Neural-network predictions for possibly hypothetical materials

With ML-r²SCAN+rVV10, we obtain for In2 Mg2 S5 [P-3m1, no. 164] (at a temperature of 300 K) a lattice thermal conductivity κ_l in the absence of isotopic disorder of 6.1 W/(m·K).
Calculations on ordered Na0.125Li1.875O [F-43m, no. 216] (temperature: 300) with ML-r2SCAN yield an average LTC at 300 K excluding isotope scattering, from r2SCAN Boltzmann transport calculations of 5.9 W/(m·K).
With ML-r2SCAN, we obtain for K1 O8 Pr1 S2 [Pnna, no. 52] (at a temperature of 300 K) a lattice thermal conductivity κ_l in the absence of isotopic disorder of 1.23 W/(m·K).
With ML-r²SCAN+rVV10, we obtain for Na1 S8 V5 [Cm, no. 8] an average LTC at 300 K excluding isotope scattering, from r2SCAN Boltzmann transport calculations of 3.4 W/(m·K).
With ML-r²SCAN+U, we obtain for La3 Mo1 O6 [R-3, no. 148] (at a temperature of 300 K) a lattice thermal conductivity κ_l in the absence of isotopic disorder of 7.2 W/(m·K).
With ML-r2SCAN, we obtain for LuAlO3 [Pnma] (at 300 K) a lattice thermal conductivity κ_l in the absence of isotopic disorder of 10.9 W/(m·K).
With ML-r2SCAN, we obtain for Ge2 O7 Sr1 Ti1 [Cmcm, no. 63] an average LTC at 300 K excluding isotope scattering, from r2SCAN Boltzmann transport calculations of 4.1 W/(m·K).
With ML-r2SCAN, we obtain for monoclinic libethenite (Cu2(PO4)(OH)) (at a temperature of 300 K) a lattice thermal conductivity κ_l in the absence of isotopic disorder of 1.65 W/(m·K).
With ML-r²SCAN+rVV10, we obtain for CsBaSrBr5 [P-1] (at 300 K) a lattice thermal conductivity κ_l in the absence of isotopic disorder of 0.40 W/(m·K).
With ML-r2SCAN, we obtain for Ba3Sr4SnBi4At4 [R3m] (temperature: 300) an average LTC at 300 K excluding isotope scattering, from r2SCAN Boltzmann transport calculations of 0.68 W/(m·K).
Calculations on Ga1 Hf2 O8 Sb1 [Immm, no. 71] (at a temperature of 300 K) with ML-r2SCAN yield a lattice thermal conductivity κ_l in the absence of isotopic disorder of 14.7 W/(m·K).
Calculations on Al1 Mo1 O6 V2 [R3, no. 146] (at a temperature of 300 K) with ML-r²SCAN+U yield a lattice thermal conductivity κ_l in the absence of isotopic disorder of 16.7 W/(m·K).
With ML-r²SCAN+rVV10, we obtain for Bi1 Ga1 Te1 [Pnma, no. 62] (at a temperature of 300 K) a lattice thermal conductivity κ_l in the absence of isotopic disorder of 3.6 W/(m·K).
Calculations on Be4Sn5As4 [F-43m] (at 300 K) with ML-r²SCAN+rVV10 yield a lattice thermal conductivity κ_l in the absence of isotopic disorder of 20.4 W/(m·K).
With ML-r²SCAN+U, we obtain for K8 Mn3 Se8 Zn1 [I4mm, no. 107] (at a temperature of 300 K) a lattice thermal conductivity κ_l in the absence of isotopic disorder of 0.87 W/(m·K).
Calculations on ScAl2BiTe2O12 [P312] (temperature: 300) with ML-r2SCAN yield an average LTC at 300 K excluding isotope scattering, from r2SCAN Boltzmann transport calculations of 7.2 W/(m·K).
Calculations on Cu1 O4 Pr2 [Cmce, no. 64] (at a temperature of 300 K) with ML-r2SCAN yield a lattice thermal conductivity κ_l in the absence of isotopic disorder of 5.2 W/(m·K).
Calculations on Mg1 O6 Sc2 Sr2 [C2/m, no. 12] (at a temperature of 300 K) with ML-r2SCAN yield a lattice thermal conductivity κ_l in the absence of isotopic disorder of 4.5 W/(m·K).
With ML-r²SCAN+U, we obtain for F5 Fe1 Mg1 [P21/c, no. 14] (at a temperature of 300 K) a lattice thermal conductivity κ_l in the absence of isotopic disorder of 3.4 W/(m·K).
Calculations on Cs2 Cu1 Se4 Ta1 [P2/c, no. 13] (temperature: 300) with ML-r²SCAN+rVV10 yield an average LTC at 300 K excluding isotope scattering, from r2SCAN Boltzmann transport calculations of 0.50 W/(m·K).
Calculations on Ce1 Na2 Te4 U1 [P2/m, no. 10] (temperature: 300) with ML-r²SCAN+rVV10 yield an average LTC at 300 K excluding isotope scattering, from r2SCAN Boltzmann transport calculations of 2.26 W/(m·K).
Calculations on AsV(PO4)2 [P21/m] (at 300 K) with ML-r2SCAN yield a lattice thermal conductivity κ_l in the absence of isotopic disorder of 5.6 W/(m·K).
Calculations on Hg2 Te14 Zn6 Zr3 [P4/mmm, no. 123] (at a temperature of 300 K) with ML-r2SCAN yield a lattice thermal conductivity κ_l in the absence of isotopic disorder of 1.11 W/(m·K).
With ML-r²SCAN+U, we obtain for Fe1 O11 P3 Si1 [R-3c, no. 167] (at a temperature of 300 K) a lattice thermal conductivity κ_l in the absence of isotopic disorder of 3.8 W/(m·K).